Surrogate-model predictions

wurtzite GaN (P63mc), K_Ga substitution paired with S at a N site by ML-predicted HSE06 -> Fermi-level-dependent binding energy at the conduction band's bottom 1.09 eV
anatase TiO2 (I41/amd), Mg_Ti-Co_i complex by surrogate HSE06 -> binding energy with the Fermi level at the conduction band's bottom 0.39 eV